Neural-network predictions for known or invented materials (not simulated directly)

Task: estimate the ML-r²SCAN result for a Fe2P/Si(001) stack, with Sb segregation.
Answer: interface energy 1.9 J/m²

Task: estimate the ML-r²SCAN result for a Sc3RuC4/InAlP2(001) stack.
Answer: interface energy -0.5 J/m²

Q: What does ML-r²SCAN give for a Mo2N/AlGaN2(0001) stack?
A: The interface energy is 1.3 J/m².

Q: What does ML-r²SCAN give for a Co/InAlAs2(001) stack?
A: The interface energy is 1.8 J/m².

Task: estimate the ML-r²SCAN result for ScAg4 on SiGe(110).
Answer: interface energy 0.4 J/m²

Q: What does ML-r²SCAN give for a Sm/InGaAs2(001) stack?
A: The interface energy is -3.6 J/m².

Task: estimate the ML-r²SCAN result for a NbCrN/ZnTe(110) stack.
Answer: interface energy 0.5 J/m²

Task: estimate the ML-r²SCAN result for a ScAu/InAlAs2(110) stack.
Answer: interface energy 0.0 J/m²

Task: estimate the ML-r²SCAN result for a Zr2Ga/CdS(10-10) stack.
Answer: interface energy -0.8 J/m²

Q: What does ML-r²SCAN give for Pd2B on ZnO(000-1)?
A: The interface energy is 0.9 J/m².

Task: estimate the ML-r²SCAN result for NbSn2 on Ga2AsSb(001).
Answer: interface energy 0.8 J/m²

Q: What does ML-r²SCAN give for a HfW2/BAs(001) stack?
A: The interface energy is 1.0 J/m².

Q: What does ML-r²SCAN give for PdIn on β-Ga2O3(100)?
A: The interface energy is 1.2 J/m².

Q: What does ML-r²SCAN give for a PtSn2/O-terminated diamond(111) stack?
A: The interface energy is -2.2 J/m².

Q: What does ML-r²SCAN give for a NbH2/AlN(000-1) stack?
A: The interface energy is 1.3 J/m².

Q: What does ML-r²SCAN give for a LaCu2/ZnO(0001) stack?
A: The interface energy is -3.8 J/m².

Q: What does ML-r²SCAN give for a TaC/Ge(001) stack?
A: The interface energy is 1.5 J/m².

Q: What does ML-r²SCAN give for YCu2 on SiGe(110)?
A: The interface energy is -0.5 J/m².

Task: estimate the ML-r²SCAN result for Ni3Sb on Ge(111).
Answer: interface energy 0.3 J/m²

Task: estimate the ML-r²SCAN result for GdSi2 on CdSe(10-10).
Answer: interface energy -1.0 J/m²

Task: estimate the ML-r²SCAN result for a LaZn5/ZnTe(001) stack.
Answer: interface energy 0.1 J/m²

Q: What does ML-r²SCAN give for TiNi2Ga on CdSe(10-10)?
A: The interface energy is 0.4 J/m².

Task: estimate the ML-r²SCAN result for a Pt3Sn/AlGaN2(10-10) stack.
Answer: interface energy 1.5 J/m²

Task: estimate the ML-r²SCAN result for a Cr3Si/AlAs(001) stack.
Answer: interface energy 2.2 J/m²